ML-r2SCAN meta-GGA predicts that ScZr$_3$TaC$_5$ [#160] has an imaginary part of the interband dielectric function at 0.5 eV of 36.2.
ML-r²SCAN+rVV10 shifted to the HSE06 gap gives Cs$_2$KTlBr$_6$ [#225] a Δn at 589 nm of 0.0086.